These calculated values have been blurred a little, so none is exact

approximate HSE06 run on bixbyite In2O3, S on O's site (remark: the host may rearrange around S_O(+6); S_O(+6) may not be converged; the host may rearrange around S_O(+4); S_O(+4) may not be converged) finished: charge transition level (+6/+4) below the conduction band minimum = 1.44 eV
approximate HSE06 run on m-ZrO2, Al_Zr-Sc_Zr complex (remark: the host may rearrange around Al_Zr–Sc_Zr(0)) finished: depth of the 0/-2 level below the CBM = 3.69 eV
approximate HSE06 run on zinc-blende GaP, complex of Zn substituting for Ga and a vacant P site finished: charge transition level (+2/0) below the conduction band minimum = 1.59 eV
approximate HSE06 run on wurtzite AlN, magnesium atom occupying an aluminum site paired with a V_Al vacancy (remark: Mg_Al–v_Al can rearrange into a lower defect) finished: charge transition level (0/-1) below the conduction band minimum = 4.18 eV
approximate HSE06 run on wurtzite GaN, 1NN complex of Ge substituting for Ga with substitutional O on the N site finished: +2/0 transition level relative to the CBM (downward) = 0.42 eV
approximate HSE06 run on α-Al2O3 [R-3c], Si replacing an Al atom beside C substituting for Al (remark: C_Al–Si_Al(-2) has rearranged away from the named sites; the host may rearrange around C_Al–Si_Al(-2); C_Al–Si_Al(-3) has rearranged away from the named sites; the host may rearrange around C_Al–Si_Al(-3)) finished: depth of the -2/-3 level below the CBM = 2.28 eV
approximate HSE06 run on 4H-SiC, B substituting for C paired with a single Ga atom replacing Si at nearest-neighbour distance finished: transition level below conduction band (0/-1) = 1.63 eV
approximate HSE06 run on wurtzite ZnO [P63mc], one Sn atom in place of a host Zn atom directly beside Sn occupying one Zn site (remark: at or just beyond a band edge in HSE06) finished: E_C − ε(+2/0) = -0.24 eV
approximate HSE06 run on monoclinic Ga2O3, nearest-neighbour configuration of a single N atom replacing O and Cl substituting for O finished: transition level below conduction band (+2/+1) = 2.74 eV
approximate HSE06 run on InGaZnO4 [P2/m], O_i-O_i pair, an ordered alloy finished: distance of the +2/0 level below the conduction band = 2.15 eV
approximate HSE06 run on zinc-blende GaAs [F-43m], nearest-neighbor pair of N replacing an As atom and Cu in place of one Ga atom finished: charge transition level (-1/-2) below the conduction band minimum = 1.45 eV
approximate HSE06 run on monoclinic HfO2, Ca on the Hf sublattice as a nearest neighbour of one Lu atom in place of a host Hf atom (remark: the host may rearrange around Ca_Hf–Lu_Hf(+1); the host may rearrange around Ca_Hf–Lu_Hf(0)) finished: charge transition level (+1/0) below the conduction band minimum = 5.79 eV